Cr(110) in contact with IrO₂(101) (rutile type) was studied in ML-r2SCAN+rVV10 (remark: this method failed a lab check), where its interface separation energy equals 4.45 J m⁻².